monoclinic LiSbO₃ (C2/c), (010)-oriented surface
functional: ML-DFT (r2SCAN)
predicted electronic band gap of the surface: 2.8 eV

orthorhombic MgRaF₄ (Cmc2₁), (010)-oriented surface
functional: ML-DFT (r2SCAN)
predicted electronic band gap of the surface: 7.1 eV

monoclinic LaSb₃O₉ (P2₁/m), (010)-oriented surface
functional: ML-DFT (r2SCAN)
predicted electronic band gap of the surface: 2.0 eV

Gd2TlSiMo2O9 (P1), (010) surface
functional: ML-DFT (r2SCAN)
predicted electronic band gap of the surface: 1.2 eV

orthorhombic HgSrH₄ (Cmcm), (010)-oriented surface
functional: ML-DFT (r2SCAN)
predicted electronic band gap of the surface: 2.3 eV

GaScF6 (R-3), (01-12) surface
functional: ML-DFT (r2SCAN)
predicted electronic band gap of the surface: 6.1 eV

tetragonal SnGe₂Si (I4̄2d), (001)-oriented surface
functional: ML-DFT (r2SCAN)
predicted electronic band gap of the surface: 0.3 eV

orthorhombic OsTe₂ (Pnma), (100)-oriented surface
functional: ML-DFT (r2SCAN)
predicted electronic band gap of the surface: 0.0 eV